Machine-learning estimates, not calculations

A complex of Ba replacing a Hf atom and Sr on the Hf site in monoclinic HfO2 (P21/c) was studied in ML-estimated HSE06, where its E_B (neutral) equals 1.71 eV.

Within ML-predicted HSE06, the Si_O-Cr_i pair in tetragonal GeO2 is found to have a neutral binding energy of 2.49 eV.